{"compound": "InSr2SbTe5", "space_group": "Pnma", "method": "ML-r²SCAN+rVV10", "remark": "without LO-TO splitting", "top zone-centre optical mode [cm⁻¹]": 189}
{"compound": "nickel orthoarsenate", "space_group": "Cccm", "method": "ML-r²SCAN+U", "remark": "without LO-TO splitting", "top zone-centre optical mode [cm⁻¹]": 860}
{"compound": "La2SrSe4", "space_group": "Pnma", "method": "ML-r²SCAN+rVV10", "remark": "without LO-TO splitting", "top zone-centre optical mode [cm⁻¹]": 201}
{"compound": "IrFeGaTh", "space_group": "P-62m", "method": "ML-DFT-r2SCAN", "remark": "without LO-TO splitting", "top zone-centre optical mode [cm⁻¹]": 222}
{"compound": "BaTi2TeO8", "space_group": "C2/m", "method": "ML-DFT-r2SCAN", "remark": "without LO-TO splitting", "top zone-centre optical mode [cm⁻¹]": 867}
{"compound": "MnSe2O8", "space_group": "C2/m", "method": "ML-r²SCAN+rVV10", "remark": "without LO-TO splitting", "top zone-centre optical mode [cm⁻¹]": 1024}
{"compound": "CaSrBaH4Cl2", "space_group": "P4/nmm", "method": "ML-r²SCAN+rVV10", "remark": "without LO-TO splitting", "top zone-centre optical mode [cm⁻¹]": 1042}
{"compound": "Tl2Mg2(SeO4)3", "space_group": "P213", "method": "ML-DFT-HSE06", "remark": "without LO-TO splitting", "top zone-centre optical mode [cm⁻¹]": 945}
{"compound": "AlCdAgTe3", "space_group": "Cm", "method": "ML-DFT-r2SCAN", "remark": "without LO-TO splitting", "top zone-centre optical mode [cm⁻¹]": 326}
{"compound": "Be7Cd16MgO24", "space_group": "Pm", "method": "ML-DFT-r2SCAN", "remark": "without LO-TO splitting", "top zone-centre optical mode [cm⁻¹]": 822}
{"compound": "PtAlFeO4", "space_group": "Imma", "method": "ML-r²SCAN+U", "remark": "without LO-TO splitting", "top zone-centre optical mode [cm⁻¹]": 716}
{"compound": "tribasic sodium phosphate", "space_group": "Pmn21", "method": "ML-DFT-r2SCAN", "remark": "without LO-TO splitting", "top zone-centre optical mode [cm⁻¹]": 1051}
{"compound": "Pu3BaCs2O12", "space_group": "P-1", "method": "ML-DFT-r2SCAN", "remark": "without LO-TO splitting", "top zone-centre optical mode [cm⁻¹]": 822}
{"compound": "ordered Mg0.5Zn0.5S", "space_group": "R-3m", "method": "ML-HSEsol", "remark": "without LO-TO splitting", "top zone-centre optical mode [cm⁻¹]": 346}
{"compound": "CeCaLi6O6", "space_group": "P31m", "method": "ML-DFT-r2SCAN", "remark": "without LO-TO splitting", "top zone-centre optical mode [cm⁻¹]": 628}
{"compound": "ordered ZnI2.5Cl0.5", "space_group": "Pmma", "method": "ML-r²SCAN+rVV10", "remark": "without LO-TO splitting", "top zone-centre optical mode [cm⁻¹]": 265}